Estimated by a model fitted to DFT

We ran surrogate r²SCAN+rVV10 on hexagonal Pt<sub>2</sub>B (0001)/cubic MgO (100) (remark: this method failed a lab check: work of separation) and found that its work of separation is 1.09 J/m².
We ran surrogate r²SCAN+rVV10 on a Sr (111)/Na<sub>2</sub>O (111) stack (remark: this method failed a lab check: a work of adhesion's change between two substrates) and found that its work of separation is 0.36 J/m².
When Fm-3m RbBr(100) on R-3m Ba3V2O8(01-12) is calculated with surrogate r²SCAN+rVV10, the work of separation is 0.36 J/m².
When P-3m1 TiS2(0001) on F-43m CdS(100) is calculated with surrogate r²SCAN+rVV10, the work of separation is 0.33 J/m².
We ran surrogate r²SCAN+rVV10 on cubic ZrRh<sub>3</sub> (100)/cubic CoSi (100) and found that its work of separation is 4.28 J/m².
We ran surrogate r²SCAN+rVV10 on trigonal GeO<sub>2</sub> (10-11)/cubic CsH (100) and found that its work of separation is 0.96 J/m².
We ran surrogate r²SCAN+rVV10 on hexagonal MoTe<sub>2</sub> (0001)/orthorhombic InS (010) and found that its work of separation is 0.29 J/m².
When P-6m2 MoP(10-10) on I-42d CuInTe2(001) is calculated with surrogate r²SCAN+rVV10 (remark: this method failed a lab check: work of separation), the work of separation is 1.03 J/m².
We ran surrogate r²SCAN+rVV10 on orthorhombic NiSb<sub>2</sub> (101)/orthorhombic Cu<sub>2</sub>SnTe<sub>3</sub> (010) and found that its work of separation is 0.77 J/m².
When Pnma NiSi(001) on Cmcm VB(111) is calculated with surrogate r²SCAN+rVV10, the work of separation is 3.92 J/m².
When cubic YbHg (100)/orthorhombic IrGe (011) is calculated with surrogate r²SCAN+rVV10, the work of separation is 2.95 J/m².
When tetragonal Pd<sub>4</sub>S (100)/tetragonal SnO (001) is calculated with surrogate r²SCAN+rVV10 (remark: this method failed a lab check: work of separation), the work of separation is 2.02 J/m².
We ran surrogate r²SCAN+rVV10 on cubic HoTl (110)/orthorhombic TlI (001) (remark: this method failed a lab check: work of separation) and found that its work of separation is 0.88 J/m².
We ran surrogate r²SCAN+rVV10 on orthorhombic TiSi (210)/orthorhombic ZnGeN<sub>2</sub> (100) (remark: this method failed a lab check: work of separation) and found that its work of separation is 2.29 J/m².
We ran surrogate r²SCAN+rVV10 on cubic Co<sub>2</sub>MnSi (110)/tetragonal Hf<sub>5</sub>Te<sub>4</sub> (100) and found that its work of separation is 1.49 J/m².
We ran surrogate r²SCAN+rVV10 on cubic Fe<sub>3</sub>Si (100)/monoclinic Ni<sub>3</sub>Sn<sub>4</sub> (100) and found that its work of separation is 3.81 J/m².
When rhombohedral MnTiO<sub>3</sub> (0001)/orthorhombic RuSb<sub>2</sub> (110) is calculated with surrogate r²SCAN+rVV10, the work of separation is 0.74 J/m².
We ran surrogate r²SCAN+rVV10 on orthorhombic Nb<sub>2</sub>B<sub>3</sub> (010)/monoclinic MoTe<sub>2</sub> (001) and found that its work of separation is 1.83 J/m².
We ran surrogate r²SCAN+rVV10 on hexagonal Os (10-10)/hexagonal NiSb (10-11) and found that its work of separation is 3.6 J/m².
We ran surrogate r²SCAN+rVV10 on cubic V<sub>3</sub>Si (100)/cubic LaH<sub>2</sub> (111) and found that its work of separation is 2.26 J/m².
We ran surrogate r²SCAN+rVV10 on Sc(0001) on Si-ended Mo3Si(110) (A15 structure) (remark: this method has passed no lab check, and failed one on pairs that react) and found that its work of separation is 3.77 J/m².
We ran surrogate r²SCAN+rVV10 on I41md NbP(001) on P42/mnm TiO2(100) (remark: this method failed a lab check: work of separation) and found that its work of separation is 2.22 J/m².
When hexagonal Ti (10-11)/hexagonal Ta<sub>5</sub>N<sub>6</sub> (0001) is calculated with surrogate r²SCAN+rVV10, the work of separation is 5.37 J/m².
When hexagonal TaSi<sub>2</sub> (0001)/cubic Li<sub>2</sub>Te (111) is calculated with surrogate r²SCAN+rVV10 (remark: this method failed a lab check: work of separation), the work of separation is 1.27 J/m².